## P-43m Cu3NbSe4(100) on P-62m CaAgAs(10-10)
ML-r²SCAN+rVV10 with HSE06 band edges results
valence-band edge of Cu3NbSe4 above that of CaAgAs: -1.91 eV

## Ir2ON2 in C2/c, (20-1) facet
ML-r2SCAN results
γ_surf: 1.44 J m-2

## monolayer BiOBr on Ni(111)
ML-r²SCAN+rVV10 with HSE06 band edges results
remark: this method failed a lab check
Ec − EF at the interface: -0.49 eV

## cubic SiC2N4(111)/rhombohedral RbLuO2(10-14) junction, lattice match 2
ML-r²SCAN+rVV10 with HSE06 band edges results
valence-band edge of SiC2N4 above that of RbLuO2: -0.86 eV

## Mo(110) on CaO(110) (rock salt structure)
ML-r²SCAN+rVV10 results
remark: this method failed a lab check
W_sep: 1.86 J m-2

## TeZrO4 in Ima2
ML-HSE06 results
high-frequency dielectric constant: 4.34

## K8Mg11TeS16 in C2
ML-HSE06 results
predicted band gap: 2.34 eV

## Hf25.6Zr5Ga2.5Y2.5O56.1N8.4 glass
ML-r2SCAN results
remark: a learned potential made the glass
static relative permittivity εr: 20.9

## Tl3PO4 in P1
ML-r2SCAN results
remark: without LO-TO splitting
highest Γ-point phonon frequency: 1026 cm⁻¹

## YCo5Ge3 in Pnma
ML-r²SCAN, quasi-harmonic to first order results
average linear CTE at 300 K (r2SCAN): 11.7 ×10⁻⁶ K⁻¹

## ZnS0.3125Se0.6875/In0.5Al0.1875Ga0.3125As grown on InP(001)
ML-HSE06 + spin-orbit coupling results
remark: this method failed a lab check
valence-band edge of ZnS0.3125Se0.6875 above that of In0.5Al0.1875Ga0.3125As: -0.70 eV

## Ba6Mg2Sb2Te5 in P-3m1, (0001) facet
ML-r²SCAN+rVV10 results
IP: 4.22 eV